Estimated by a model fitted to DFT

cubic Pb(111) grown on W(100) (Im-3m); estimated r2SCAN+rVV10; work of separation 2.95 J/m²
monoclinic CoGe(100) grown on TaN(10-11) (P-62m); estimated r2SCAN+rVV10; work of separation 2.81 J/m²
tetragonal CrO$_2$(101) grown on tetragonal Sn(101); estimated r2SCAN+rVV10; work of separation 1.19 J/m²
Pm-3m YPt3(111) on Pm-3m PrB6(111); estimated r2SCAN+rVV10; work of separation 3.47 J/m²
Au(001) on GaPO4(01−12) (berlinite structure); estimated r2SCAN+rVV10 (remark: this method failed a lab check: a work of adhesion's change between two substrates); work of separation 0.63 J/m²
cubic Ta$_3$Al$_2$C(110) grown on cubic SrZrO$_3$(110); estimated r2SCAN+rVV10 (remark: this method failed a lab check: work of separation); work of separation 2.2 J/m²
tetragonal TaMoN(001) grown on rhombohedral SrSn$_2$As$_2$(0001); estimated r2SCAN+rVV10; work of separation 0.81 J/m²
trigonal PtTe$_2$(0001) grown on cubic Bi$_2$Ru$_2$O$_7$(111); estimated r2SCAN+rVV10; work of separation 0.67 J/m²
rhombohedral PdCoO$_2$(0001) grown on orthorhombic Si$_2$N$_2$O(100); estimated r2SCAN+rVV10 (remark: this method failed a lab check: work of separation); work of separation 2.99 J/m²
monoclinic MnPS$_3$(001) grown on tetragonal InGaAs$_2$(100) [zincblende (110)]; estimated r2SCAN+rVV10; work of separation 0.27 J/m²
I-4 Zr3Te(100) on P4/mmm FePd(001); estimated r2SCAN+rVV10; work of separation 3.62 J/m²
cubic HoHg(100) grown on rhombohedral Al$_2$O$_3$(11-23); estimated r2SCAN+rVV10 (remark: this method failed a lab check: work of separation); work of separation 2.57 J/m²
Pm-3m MgAu(110) on I41/amd ScVO4(110); estimated r2SCAN+rVV10 (remark: this method failed a lab check: work of separation); work of separation 0.88 J/m²
tetragonal HfO$_2$(100) grown on hexagonal Na$_3$As(0001); estimated r2SCAN+rVV10; work of separation 0.77 J/m²
tetragonal Cu$_2$CdGeSe$_4$(001) grown on cubic BeTe(110); estimated r2SCAN+rVV10; work of separation 0.29 J/m²
cubic Au(100) grown on orthorhombic HfGe$_2$(010); estimated r2SCAN+rVV10; work of separation 2.71 J/m²
W(100) (Pm-3n) grown on cubic NdTe(100); estimated r2SCAN+rVV10; work of separation 2.27 J/m²
cubic ScPd$_3$(111) grown on cubic Nb(111); estimated r2SCAN+rVV10; work of separation 3.71 J/m²
cubic Pt(100) grown on cubic Cr(100); estimated r2SCAN+rVV10; work of separation 4.99 J/m²
orthorhombic Zn$_2$SnO$_4$(010) [spinel (110)] grown on tetragonal CuGaSe$_2$(101); estimated r2SCAN+rVV10; work of separation 0.82 J/m²
Hf(0001) on CaF2(110) (fluorite structure); estimated r2SCAN+rVV10 (remark: this method failed a lab check: a work of adhesion's change between two substrates); work of separation 0.97 J/m²
La(001) on B2O3(01−11) (trigonal boria structure); estimated r2SCAN+rVV10 (remark: this method failed a lab check: a work of adhesion's change between two substrates); work of separation 0.86 J/m²
trigonal Sc$_2$C(0001) grown on rhombohedral ZnTiO$_3$(10-14); estimated r2SCAN+rVV10 (remark: this method failed a lab check: work of separation); work of separation 2.96 J/m²
hexagonal Nb$_2$AlC(0001) grown on orthorhombic RuB$_2$(110); estimated r2SCAN+rVV10; work of separation 5.66 J/m²
P4/nmm PbBrF(001) on P42/mnm MgH2(110); estimated r2SCAN+rVV10; work of separation 0.25 J/m²
cubic YbHg(110) grown on cubic SrPo(100); estimated r2SCAN+rVV10 (remark: this method failed a lab check: work of separation); work of separation 0.9 J/m²
rhombohedral Bi(0001) grown on hexagonal NbN(10-11); estimated r2SCAN+rVV10; work of separation 1.53 J/m²
cubic Li$_2$S(111) grown on rhombohedral NaHoS$_2$(0001); estimated r2SCAN+rVV10; work of separation 0.69 J/m²
cubic TiRu(110) grown on tetragonal AgGaTe$_2$(110); estimated r2SCAN+rVV10 (remark: this method failed a lab check: work of separation); work of separation 2.31 J/m²
hexagonal NbN(10-10) grown on tetragonal TiAl$_3$(001); estimated r2SCAN+rVV10; work of separation 3.14 J/m²
cubic Li(111) grown on cubic CoSi$_2$(111); estimated r2SCAN+rVV10; work of separation 2.39 J/m²
cubic HfIr$_3$(100) grown on rhombohedral La$_4$Ti$_3$O$_{12}$(10-14); estimated r2SCAN+rVV10 (remark: this method failed a lab check: work of separation); work of separation 1.8 J/m²